These calculated values have been blurred a little, so none is exact

We ran approximate HSE06 on the As_Si-O_i pair in α-quartz SiO2 (remark: the host may rearrange around As_Si–O_i(-3); As_Si–O_i(-3) may not be converged) and found that its -1/-3 thermodynamic level (from VBM) is 6.5 eV.

When a nearest-neighbor pair of Si at an Al site and O at an As site in zinc-blende AlAs is calculated with approximate HSE06, the neutral complex dissociation energy is 2.03 eV.